Approximate values from a learned model for materials that may not exist:

[ML-r2SCAN+rVV10] amorphous Al39Zr32Ag29 oxide (remark: a learned potential made the glass): formation energy per atom (E_form) = -2.9 eV atom⁻¹
[ML-r2SCAN+rVV10] amorphous Si93N7 oxynitride with 59% N (remark: a learned potential made the glass): formation energy per atom (E_form) = -1.7 eV atom⁻¹
[ML-r2SCAN+rVV10] silicon aluminum magnesium titanium oxide glass (Si0.5Al0.25Mg0.16Ti0.09O1.715) (remark: a learned potential made the glass): formation energy per atom (E_form) = -3.0 eV atom⁻¹
[ML-r²SCAN] Ni-N-Ti glass (12 at.% N and 9 at.% Ti, balance Ni) (remark: a learned potential made the glass): formation energy per atom (E_form) = -0.1 eV atom⁻¹
[ML-r2SCAN+rVV10] amorphous C55H45 at 2.229 g/cm³ (remark: a learned potential made the glass): formation energy per atom (E_form) = 0.2 eV atom⁻¹
[ML-r2SCAN+rVV10] Se-Sb-S glass (33 at.% Sb and 21 at.% S, balance Se) (remark: a learned potential made the glass): formation energy per atom (E_form) = -0.1 eV atom⁻¹
[ML-r²SCAN] amorphous W49Y29Al22 (remark: a learned potential made the glass): formation energy per atom (E_form) = 0.2 eV atom⁻¹
[ML-r2SCAN+rVV10] B0.586C0.414:H glass (13 at.% H, ρ = 2.484 g/cm³) (remark: a learned potential made the glass): formation energy per atom (E_form) = 0.3 eV atom⁻¹
[ML-r2SCAN+rVV10] amorphous Ta86Si14 oxide (remark: a learned potential made the glass): formation energy per atom (E_form) = -3.0 eV atom⁻¹
[ML-r2SCAN+rVV10] Te-Sb-In-Ge glass (32 at.% Sb, 14 at.% In and 10 at.% Ge, balance Te) (remark: a learned potential made the glass): formation energy per atom (E_form) = 0.0 eV atom⁻¹
[ML-r2SCAN+rVV10] S-Al-Si glass (31 at.% Al and 26 at.% Si, balance S) (remark: a learned potential made the glass): formation energy per atom (E_form) = -0.8 eV atom⁻¹
[ML-r2SCAN+rVV10] Se-Al-Te glass (38 at.% Al and 14 at.% Te, balance Se) (remark: a learned potential made the glass): formation energy per atom (E_form) = -0.7 eV atom⁻¹